# Neural-network predictions for materials that may not exist (not calculations)

| formula | theory | unrelaxed work of separation W_sep [J/m²] |
|---|---|---|
| monolayer PtTe2 contacted by Cr(110) | ML-r2SCAN+rVV10 | 2.00 |
| monolayer phosphorene contacted by Os(0001) | ML-r2SCAN+rVV10 | 3.72 |
| monolayer MoS2 contacted by NbC(100) | ML-r2SCAN+rVV10 | 0.73 |
| monolayer ZrNCl contacted by Td-WTe2 | ML-r2SCAN+rVV10 | 0.22 |
| monolayer ZrSe3 contacted by RuAl(110) | ML-r2SCAN+rVV10 | 2.38 |
| monolayer antimonene contacted by Pb(111) | ML-r2SCAN+rVV10 | 0.42 |
| monolayer SnO on Ti3C2Cl2 | ML-r2SCAN+rVV10 | 0.19 |
| monolayer MoSSe (Se side down) contacted by Hf(0001) | ML-r2SCAN+rVV10 | 2.12 |
| monolayer phosphorene contacted by PdTe2 | ML-r2SCAN+rVV10 | 0.33 |
| monolayer MoSSe (S side down) contacted by In(101) | ML-r2SCAN+rVV10 | 0.49 |
| monolayer PtTe2 contacted by NbN(100) | ML-r2SCAN+rVV10 | 1.33 |
| monolayer Bi2Se3 contacted by ZrN(100) | ML-r2SCAN+rVV10 | 1.71 |
| monolayer MoSSe (S side down) on Ti3C2Cl2 | ML-r2SCAN+rVV10 | 0.29 |
| monolayer Bi2Te3 contacted by Pt(110) | ML-r2SCAN+rVV10 | 2.72 |
| monolayer MoTe2 on Zn(10-10) | ML-r2SCAN+rVV10 | 0.43 |
| monolayer BiOI on TaN(110) | ML-r2SCAN+rVV10 | 1.20 |
| monolayer α-In2Se3 (tetrahedral In down) contacted by graphite | ML-r2SCAN+rVV10 | 0.27 |
| monolayer MoSi2N4 on Td-MoTe2 | ML-r2SCAN+rVV10 | 0.27 |
| monolayer MoSe2 contacted by HfSiS | ML-r2SCAN+rVV10 | 0.30 |
| monolayer PtTe2 contacted by ZrTe2 | ML-r2SCAN+rVV10 | 0.26 |
| monolayer MoSe2 contacted by CoSi2(110) | ML-r2SCAN+rVV10 | 0.66 |
| monolayer PtTe2 on Cd(0001) | ML-r2SCAN+rVV10 | 0.57 |
| monolayer WSi2N4 on TaC(100) | ML-r2SCAN+rVV10 | 0.44 |
| monolayer SnSe2 contacted by Ti(11-20) | ML-r2SCAN+rVV10 | 7.44 |